Calculated results with some random noise added

Task: estimate the approximate r2SCAN result for As interstitial migration in monoclinic HfO₂ (triply positive).
Answer: ΔE_m ([1 0 1] direction) 3.62 eV

Q: What does approximate HSE06 give for Au on Si's site next to B on Si's site in diamond cubic Si [Fd-3m]?
A: The (0/1−) CTL above the VBM is 0.55 eV.

Q: What does approximate HSE06 give for the C(Al)–Ca(Al) center in corundum (Al₂O₃)?
A: The E_b ((C(Al)–Ca(Al))× formed from C(Al)• + Ca(Al)′, positive = bound) is 0.93 eV.

Task: estimate the approximate r2SCAN result for N migration by the interstitial mechanism in SnO2 [P42/mnm] (rutile, charge +3).
Answer: ΔE_m ([0 0 1] direction) 0.39 eV

Q: What does approximate r2SCAN give for Cr interstitial migration in zinc-blende AlAs (singly positive, unpaired electrons: 5)?
A: The barrier to long-range migration in three dimensions is 0.61 eV.

Q: What does approximate HSE06 give for the C(P)–S(P) center in zinc-blende InP [No. 216]?
A: The E_b ((C(P)–S(P))× formed from C(P)′ + S(P)•, positive = bound) is 0.67 eV.

Task: estimate the approximate HSE06 result for the Li(Ga)–Li(Ga) center in hexagonal GaN (remark: the host may rearrange around Li_Ga–Li_Ga(-1)).
Answer: (1−/3−) CTL above the VBM 1.71 eV

Q: What does approximate HSE06 give for Sn on Si's site next to Sn on Si's site in α-quartz SiO2 [P3221]?
A: The E_b ((Sn(Si)–Sn(Si))′ formed from Sn(Si)′ + Sn(Si)×, positive = bound) is 0.54 eV.

Q: What does approximate HSE06 give for the Mo(W)–N(Se) center in 2H-WSe₂?
A: The E_b (Fermi level in the middle of the gap, positive = bound) is -0.14 eV.

Q: What does approximate HSE06 give for the Ge(Ga)–S(O) center in β-Ga₂O₃ [No. 12]?
A: The (3+/1+) CTL above the VBM is 1.02 eV.

Task: estimate the approximate HSE06 result for the As(B)–C(As) center in cubic BAs [No. 216] (remark: As_B–C_As can rearrange into a lower defect).
Answer: E_b ((As(B)–C(As))′ formed from As(B)× + C(As)′, positive = bound) 1.36 eV

Q: What does approximate HSE06 give for the Y(Zr)–V(O) center in monoclinic ZrO₂ (remark: at or just beyond a band edge in HSE06)?
A: The (1−/2−) CTL above the VBM is 5.95 eV.

Task: estimate the approximate HSE06 result for the Be(C)–O(C) center in C [No. 227].
Answer: E_b ((Be(C)–O(C))′ formed from Be(C)′ + O(C)×, positive = bound) 5.44 eV

Q: What does approximate HSE06 give for Sr on Hf's site next to Y on Zr's site in HfZrO4 [Pc] (an ordered alloy)?
A: The E_b ((Sr(Hf)–Y(Zr))′′′ formed from Sr(Hf)′′ + Y(Zr)′, positive = bound) is -0.52 eV.

Q: What does approximate r2SCAN give for Ru interstitial migration in wurtzite AlN (doubly positive)?
A: The energy barrier for migration within the (0 0 1) plane is 3.45 eV.

Task: estimate the approximate HSE06 result for the V(O)–Hᵢ center in ZnGaInO₄ [No. 10] (alloy with ordered site occupancy) (remark: v_O–H_i(+3) may not be converged).
Answer: E_b ((V(O)–Hᵢ)••• formed from V(O)•• + Hᵢ•, positive = bound) -0.24 eV

Task: estimate the approximate HSE06 result for Al interstitial migration in 4H-SiC (singly positive).
Answer: energy barrier for migration within the (0 0 1) plane 1.14 eV

Q: What does approximate HSE06 give for the Mg(Ti)–V(O) center in rutile (TiO₂) (remark: sensitive to the host's soft mode)?
A: The E_b ((Mg(Ti)–V(O))× formed from Mg(Ti)′′ + V(O)••, positive = bound) is 0.13 eV.

Task: estimate the approximate r2SCAN result for N migration by the vacancy mechanism in SnO [P4/nmm] (tetragonal, on O's site, paired with a vacancy of O, charge -1) (remark: In r2SCAN, at the highest saddle, a mostly filled level lies 0.15 eV above the host's conduction edge, so with that method's gap the defect may not hold this charge there).
Answer: energy barrier for migration within the (0 0 1) plane 2.21 eV

Task: estimate the approximate HSE06 result for the N(O)–N(O) center in B4 ZnO.
Answer: E_b (neutral pair from neutral constituents, positive = bound) 0.21 eV

Task: estimate the approximate r2SCAN result for He interstitial migration in zinc-blende GaP (net charge 0).
Answer: barrier to long-range migration in three dimensions 0.77 eV

Task: estimate the approximate r2SCAN result for Ca interstitial migration in bulk 2H-MoS₂ (doubly positive) (remark: r2SCAN's barrier changed by -0.28 eV from the smaller supercell to the larger, so it may not be converged in the cell's size).
Answer: energy barrier for migration within the (0 0 1) plane 2.05 eV

Q: What does approximate HSE06 give for the V(Ge)–Oᵢ center in zinc-blende Si₀.₅Ge₀.₅ [No. 216] (alloy with ordered site occupancy) (remark: v_Ge–O_i can rearrange into a lower defect; v_Ge(-1) can rearrange into a lower defect)?
A: The E_b (Fermi level in the middle of the gap, positive = bound) is 2.73 eV.

Task: estimate the approximate r2SCAN result for La interstitial migration in zinc-blende CdTe (triply positive) (remark: The lowest form's or the saddle's largest moves, in the smaller cell and then in HSE06, add up to over 0.8 Å, so HSE06's value is less sure).
Answer: barrier to long-range migration in three dimensions 1.15 eV